MgZnGe₄O₈ in R3, rhombohedral / ML-r²SCAN+U / static dielectric constant: 9.5
Na₂MoO₂S₂ in P2₁/c, monoclinic / ML-r²SCAN and r²SCAN+rVV10 / static dielectric constant: 6.9